{"compound": "InAs₀.₆₂₅P₀.₃₇₅/GaAs₀.₇₅P₀.₂₅ heterostructure grown on GaP(001)", "method": "ML-HSE06 with spin–orbit coupling", "remark": "this method failed a lab check", "electron barrier from the first layer into the second [eV]": 0.78}
{"compound": "non-crystalline Si–Y–Ta–O (20.8 at.% Si, 10.7 at.% Y, 3.1 at.% Ta and 65.4 at.% O)", "method": "an ML model of a learned potential", "density [g/cm³]": 3.68}